Approximate values from a learned model for real and hypothetical materials (not calculations):

At the ML-r²SCAN level, Cu$_2$Ag$_4$Ba (space group Cmmm) shows a plasma frequency of 5.30 eV.
At the ML model of a dielectric-dependent hybrid+SOC level, the NaTaO$_3$–La$_{0.5}$Bi$_{0.5}$Al$_{0.25}$Sc$_{0.75}$O$_3$ heterointerface, (001) orientation, at the in-plane lattice constant of Ba$_{0.5}$Sr$_{0.5}$TiO$_3$ (remark: this method failed a lab check) shows a hole barrier from the first layer into the second of -0.91 eV.
According to an ML model of the study of a defect (r2SCAN+rVV10, against HSE06's band edges, with one trapped carrier's self-interaction removed), fluorine replacing selenium in NdLiSe$_2$ (space group R$\bar{3}$m) (remark: further charges may be stable) has a defect's formation energy in mid-gap, under the growth that favours it of 0.07 eV.
According to ML-r2SCAN+rVV10, a-Si$_{34.2}$Sr$_{7.5}$O$_{23.3}$N$_{35}$ (remark: a learned potential made the glass) has a density of 3.17 g/cm³.
At the ML-r2SCAN+rVV10 level, amorphous indium-antimony-tellurium (45 at.% In, 45 at.% Sb and 10 at.% Te) (remark: a learned potential made the glass) shows a Young's modulus of 38.8 GPa.
At the ML-r²SCAN level, a neutral antimony-site vacancy in RhSbS (space group P2$_1$3) (Sb-rich) shows a defect formation energy of 3.97 eV.
According to ML-r2SCAN+rVV10, the IrO$_2$(110) (P4$_2$/mnm)/LuIr$_2$(111) (Fd$\bar{3}$m) interface (remark: this method failed a lab check) has a work of separation of 4.42 J/m².
According to ML-r2SCAN+rVV10, Na$_3$I$_2$Br (space group P$\bar{3}$m1) (remark: without LO-TO splitting) has a top optical phonon of 180 cm-1.